Surrogate-model predictions

* I41md NbP(101) on Immm LiC(101): ML-estimated r2SCAN+rVV10 (remark: this method failed a lab check: work of separation) ideal work of separation (W_sep) 0.98 J/m2
* rhombohedral LiPb(01-12) on a cubic YNi2(110) substrate: ML-estimated r2SCAN+rVV10 ideal work of separation (W_sep) 2.02 J/m2
* cubic LaMg(100) on a cubic Nb3Au(100) substrate: ML-estimated r2SCAN+rVV10 ideal work of separation (W_sep) 2.57 J/m2
* titanium disilicide (111) (Fddd) on a trigonal silver subfluoride (10-10) substrate: ML-estimated r2SCAN+rVV10 ideal work of separation (W_sep) 1.71 J/m2
* cubic cobalt(100) on a cubic iron disulfide (100) substrate: ML-estimated r2SCAN+rVV10 (remark: this method failed a lab check: work of separation) ideal work of separation (W_sep) 2.52 J/m2
* tetragonal TiAlN2(110) [rock salt (100)] on a cubic niobium iron antimonide (100) substrate: ML-estimated r2SCAN+rVV10 (remark: this method failed a lab check: work of separation) ideal work of separation (W_sep) 2.5 J/m2
* cubic LaMg(110) on an orthorhombic Nb3B4(001) substrate: ML-estimated r2SCAN+rVV10 ideal work of separation (W_sep) 3.16 J/m2
* I4/mmm TiAl3(001) on Fd-3m ZrMo2(100): ML-estimated r2SCAN+rVV10 ideal work of separation (W_sep) 4.25 J/m2
* cubic niobium monoxide (100) on a cubic YPt2(100) substrate: ML-estimated r2SCAN+rVV10 ideal work of separation (W_sep) 3.45 J/m2
* Fm-3m LiBr(100) on P-43m Cu3TaSe4(110): ML-estimated r2SCAN+rVV10 ideal work of separation (W_sep) 0.4 J/m2
* I-4 Zr3Te(100) on Fd-3m YPt2(110): ML-estimated r2SCAN+rVV10 ideal work of separation (W_sep) 3.24 J/m2
* cubic calcium(110) on a tetragonal NbIr(110) substrate: ML-estimated r2SCAN+rVV10 ideal work of separation (W_sep) 2.27 J/m2
* hexagonal beryllium(0001) on a cubic vanadium nitride (100) substrate: ML-estimated r2SCAN+rVV10 ideal work of separation (W_sep) 1.86 J/m2
* cubic TbNiSb(110) on an orthorhombic antimony trisulfide (100) substrate: ML-estimated r2SCAN+rVV10 ideal work of separation (W_sep) 1.26 J/m2
* tetragonal Zr3GeO8(101) on an orthorhombic iron diarsenide (010) substrate: ML-estimated r2SCAN+rVV10 ideal work of separation (W_sep) 0.74 J/m2
* tetragonal Hf2Ge(211) on a cubic iridium(110) substrate: ML-estimated r2SCAN+rVV10 ideal work of separation (W_sep) 5.05 J/m2
* cubic MgRh2O4(110) on a rhombohedral boron subphosphide (10-11) substrate: ML-estimated r2SCAN+rVV10 ideal work of separation (W_sep) 3.88 J/m2
* cubic platinum(100) on a tetragonal Si3Ge(110) [diamond structure (100)] substrate: ML-estimated r2SCAN+rVV10 (remark: this method failed a lab check: work of separation) ideal work of separation (W_sep) 4.38 J/m2
* cubic trinickel silicide (110) on a hexagonal beryllium(0001) substrate: ML-estimated r2SCAN+rVV10 ideal work of separation (W_sep) 4.4 J/m2
* lanthanum gallate (010) (orthorhombic perovskite structure) with a molybdenum(110) overlayer: ML-estimated r2SCAN+rVV10 (remark: this method failed a lab check: a work of adhesion's change between two substrates) separation work 2.88 J/m2
* Ce(111) on Mg-ended MgB2(0001) (aluminium diboride structure): ML-estimated r2SCAN+rVV10 (remark: this method has passed no lab check, and failed one on pairs that react) separation work 2.01 J/m2
* hexagonal titanium diboride (10-11) on a cubic barium sulfide (100) substrate: ML-estimated r2SCAN+rVV10 (remark: this method failed a lab check: work of separation) ideal work of separation (W_sep) 0.86 J/m2
* hexagonal pentatitanium trisilicide (10-10) on an orthorhombic lithium triborate (100) substrate: ML-estimated r2SCAN+rVV10 (remark: this method failed a lab check: work of separation) ideal work of separation (W_sep) 1.44 J/m2
* tantalum disilicide (11−21) (C40 structure) with a palladium(001) overlayer: ML-estimated r2SCAN+rVV10 (remark: this method has passed no lab check, and failed one on pairs that react) separation work 4.41 J/m2
* Al-terminated titanium aluminum carbide 312 (0001) (312 MAX structure) with an iridium(001) overlayer: ML-estimated r2SCAN+rVV10 (remark: this method has passed no lab check, and failed one on pairs that react) separation work 5.71 J/m2
* hexagonal osmium(0001) on a rhombohedral RbTbSe2(10-11) substrate: ML-estimated r2SCAN+rVV10 (remark: this method failed a lab check: work of separation) ideal work of separation (W_sep) 1.09 J/m2
* Pm-3m NdZn(100) on I4/mmm TiGa3(001): ML-estimated r2SCAN+rVV10 ideal work of separation (W_sep) 2.97 J/m2
* tetragonal InGaSb2(001) [zincblende (100)] on a cubic barium sulfide (100) substrate: ML-estimated r2SCAN+rVV10 ideal work of separation (W_sep) 0.69 J/m2
* cubic cobalt aluminide (110) on a cubic silicon(110) substrate: ML-estimated r2SCAN+rVV10 (remark: this method failed a lab check: work of separation) ideal work of separation (W_sep) 3.31 J/m2
* hexagonal SrPd5(10-10) on a cubic tantalum carbide (100) substrate: ML-estimated r2SCAN+rVV10 ideal work of separation (W_sep) 2.6 J/m2
* orthorhombic platinum tetrafluoride (010) on a rhombohedral NaRhO2(0001) substrate: ML-estimated r2SCAN+rVV10 ideal work of separation (W_sep) 2.31 J/m2
* cubic ZrIr3(100) on an orthorhombic barium disilicate (100) substrate: ML-estimated r2SCAN+rVV10 (remark: this method failed a lab check: work of separation) ideal work of separation (W_sep) 0.65 J/m2